Estimated by a model fitted to DFT

crystal  method  remark  ideal work of separation [J m⁻²]
YbPd (111)/YGe (010)  estimated r2SCAN+rVV10  -  2.44
Pnnm PtGe2(101) on P6/mmm ScB2(0001)  estimated r2SCAN+rVV10  -  3.5
WC (10-10)/Ni3Ge (110)  estimated r2SCAN+rVV10  -  4.78
β-W (110)/Mo5Si3 (110)  estimated r2SCAN+rVV10  -  5.17
4H SiC (0001)B/InSe (0001) (P6_3/mmc)  estimated r2SCAN+rVV10  -  0.51
Ba2MgWO6 (100)/InGaP2 (001) [zincblende (100)]  estimated r2SCAN+rVV10  -  1.54
Fm-3m Cu(100) on Fd-3m LuRh2(100)  estimated r2SCAN+rVV10  -  3.76
Ta (110)/CuGaSe2 (110)  estimated r2SCAN+rVV10  this method failed a lab check: work of separation  2.53
RuAl (110)/Mo2N (001)  estimated r2SCAN+rVV10  -  3.87
I4/mcm Ta5Ge3(110) on R-3m KErTe2(10-11)  estimated r2SCAN+rVV10  this method failed a lab check: work of separation  1.34
V2GaC (0001)/ZrMo2 (111)  estimated r2SCAN+rVV10  -  5.27
ZrGe2 (021)/HfSi2 (021)  estimated r2SCAN+rVV10  -  2.99